Surrogate-model predictions

wurtzite GaN (P63mc), Ag on Ga's site next to interstitial vanadium (V, which isn't a vacancy) by ML-estimated HSE06 -> binding energy (positive if they attract) (Ag_Ga(-1) + vanadium_i(+3) → Ag_Ga–vanadium_i(+2)) 2.52 eV
beta-gallium(III) oxide (C2/m), Ga-site Sn complexed with O-site N by ML-predicted HSE06 -> binding energy (positive if they attract) (N_O(+1) + Sn_Ga(+1) → N_O–Sn_Ga(+2)) -0.52 eV
quartz (silicon dioxide) (P3₂21), O-site C complexed with O-site As by ML-predicted HSE06 -> binding energy (positive if they attract) (As_O(-1) + C_O(0) → As_O–C_O(-1)) 2.14 eV
monoclinic hafnia (P2₁/c), Hf-site Mo complexed with Hf-site Ca by surrogate HSE06 -> binding energy (positive if they attract) (between neutral defects) 4.53 eV